Machine-learning estimates, not calculations

Calculations on the KErS2(10-14)/BaNiO3(10-10) interface with estimated r2SCAN+rVV10 yield a W$_{sep}$ of 0.63 J/m2.